crystal; space group; system; functional; remark; result
intermetallic Sr₃Ni₈Pd; R3̄m, No. 166; -; ML-DFT (r2SCAN); -; saturation magnetisation μ_0M_s 0.177 T
intermetallic Al₆CoPtRh₆; Cm, No. 8; -; ML-DFT (r2SCAN); -; E_coh (SOC) 5.38 eV per atom
Cr2AuC; P63/mmc; -; ML-DFT (r2SCAN); -; density of states at the Fermi level with spin-orbit coupling 0.497 per eV per atom
intermetallic Ba₅Rh₂Au; I4/mcm, No. 140; -; ML-DFT (r2SCAN); -; reflectance at a wavelength of 633 nm 50.8 %
NiCoTeO4; P4122; -; ML-r2SCAN+U shifted to the HSE06 gap; -; index of refraction along c at a wavelength of 589 nm 2.25
intermetallic LaScAl₄; Pmna, No. 53; -; ML-DFT (r2SCAN); -; Pugh's ratio B/G 1.39
Zr₂Se(100)/palladium sulfide (001) [P4/nmm] stack; -; -; ML-r2SCAN+rVV10 with HSE06 band edges; this method failed a lab check; p-SBH 0.83 eV
Si3Ni4WN8; P21/c; at 300 K; ML-DFT (r2SCAN); -; κL,c 13.3 W/(m·K)
copper manganese iridium oxide CuMnIrO₆; C2/c, No. 15; -; ML-DFT (r2SCAN); -; mean-field estimate of the ordering temperature 444 K
intermetallic NiPtZn; Cmmm, No. 65; -; ML-DFT (r2SCAN); -; density of states at the Fermi level 0.543 per eV per atom
Ag8Cd4ZrSi3S16; P1; -; ML-DFT (r2SCAN); -; modulus of elasticity 40.2 GPa
intermetallic Sr₄InMg₃; Pmm2, No. 25; -; ML-DFT (r2SCAN); -; E_coh (SOC) 1.99 eV per atom
sodium cobalt diphosphate; P4̄2₁m, No. 113; neutral oxygen vacancy; ML-r2SCAN+U; -; change in total supercell magnetisation on introducing a vacancy -0.001 μ_B
calcium aluminum hafnium oxide Ca₂Al₂Hf₂O₉; Pbcn, No. 60; carbon incorporated on the oxygen sublattice; ML-DD-RSH-CAM; further charges may be stable; E_CBM - E(-1/0) 4.05 eV
intermetallic Tb₂Rh₃Zn; P6₃/mmc, No. 194; -; ML-DFT (r2SCAN); -; rms Fermi velocity ⟨v_F²⟩^(1/2) 3.63 ×10⁵ m/s
vanadium antimonide V₃Sb₂; R3̄m, No. 166; -; ML-DFT (r2SCAN); -; saturation magnetisation μ_0M_s 0.004 T